Output of a DFT surrogate for possibly hypothetical materials (not first-principles results).

When In0.8125Al0.125Ga0.0625As/AlSb on GaP0.0625Sb0.9375(001) is calculated with ML-HSE06 + SOC (remark: this method failed a lab check), the VBO (In₀.₈₁₂₅Al₀.₁₂₅Ga₀.₀₆₂₅As − AlSb) is -0.29 eV.
When a Ge/AlGaSb (Al fraction 0.8125) heterostructure (substrate: GaAs(001)) is calculated with ML-HSE06 + SOC (remark: this method failed a lab check), the VBO (Ge − Al₀.₈₁₂₅Ga₀.₁₈₇₅Sb) is -0.13 eV.
We ran ML-HSE06 + SOC on a SiGe (Ge fraction 0.8125)/SiGe (Ge fraction 0.40625) heterostructure (substrate: Si₀.₈₇₅Sn₀.₁₂₅(001)) (remark: this method failed a lab check) and found that its VBO (Si₀.₁₈₇₅Ge₀.₈₁₂₅ − Si₀.₅₉₃₇₅Ge₀.₄₀₆₂₅) is 0.33 eV.
When an InSb/InAlP (In fraction 0.6875) heterostructure (substrate: InP(001)) is calculated with ML-HSE06 + SOC (remark: this method failed a lab check), the VBO (InSb − In₀.₆₈₇₅Al₀.₃₁₂₅P) is 1.60 eV.
When an InGaAs (In fraction 0.4375)/In₀.₁₈₇₅Al₀.₈₁₂₅As₀.₇₅Sb₀.₂₅ heterostructure (substrate: In₀.₇₅Al₀.₂₅As(001)) is calculated with ML-HSE06 + SOC (remark: this method failed a lab check), the VBO (In₀.₄₃₇₅Ga₀.₅₆₂₅As − In₀.₁₈₇₅Al₀.₈₁₂₅As₀.₇₅Sb₀.₂₅) is 0.18 eV.
When an In₀.₁₂₅Al₀.₁₂₅Ga₀.₇₅N/In₀.₁₂₅Al₀.₃₇₅Ga₀.₅N heterostructure (substrate: GaN(0001)) is calculated with ML-HSE06 + SOC (remark: this method failed a lab check), the VBO (In₀.₁₂₅Al₀.₁₂₅Ga₀.₇₅N − In₀.₁₂₅Al₀.₃₇₅Ga₀.₅N) is 0.17 eV.
We ran ML-HSE06 + SOC on an In₀.₆₈₇₅Al₀.₃₁₂₅As₀.₈₇₅Sb₀.₁₂₅/InAlP (In fraction 0.75) heterostructure (substrate: InAs₀.₅P₀.₅(001)) (remark: this method failed a lab check) and found that its VBO (In₀.₆₈₇₅Al₀.₃₁₂₅As₀.₈₇₅Sb₀.₁₂₅ − In₀.₇₅Al₀.₂₅P) is 0.40 eV.
We ran ML-HSE06 + SOC on an InGaAs (In fraction 0.8125)/MgSSe (Se fraction 0.5625) heterostructure (substrate: InP(001)) (remark: this method failed a lab check) and found that its VBO (In₀.₈₁₂₅Ga₀.₁₈₇₅As − MgS₀.₄₃₇₅Se₀.₅₆₂₅) is 2.00 eV.